Properties predicted by machine learning for possibly hypothetical materials:

| compound | space group | system | method | remark | result |
|---|---|---|---|---|---|
| two-layer Cu3Se2O6Cl2 slab | - | - | ML-r²SCAN+rVV10 | this method failed a lab check | separation energy per unit area 0.270 J/m2 |
| HfPd4Zn2Ga | P4/mmm, tetragonal | - | ML-r2SCAN | - | K0 163 GPa |
| ordered AgGa0.5Al0.5O2 | C2/c, monoclinic | - | ML-r2SCAN | - | high-frequency relative permittivity 5.30 |
| SrAlF5 (strontium pentafluoroaluminate) | P21, monoclinic | - | ML-r2SCAN | without LO-TO splitting | highest-frequency Γ mode without LO–TO splitting 696 cm-1 |
| junction between Hg0.25Cd0.6875Mg0.0625Te and Zn0.5Hg0.5Te, pseudomorphic on In0.8125Ga0.1875Sb(001) | - | - | ML-HSE06 + spin-orbit coupling | this method failed a lab check | Ec(Hg0.5Zn0.5Te) - Ec(Hg0.25Cd0.6875Mg0.0625Te) -0.14 eV |
| RbAu2Sb2 | Pbcm | - | ML-r2SCAN | - | modulus of rigidity 15.3 GPa |
| Ca2Au3Sn | Fmmm, orthorhombic | - | ML-r2SCAN | - | estimated energy band gap 0.00 eV |
| ZrTa32Nb12V7 | Cm | (20-1) surface | ML-r2SCAN | - | electron work function 4.01 eV |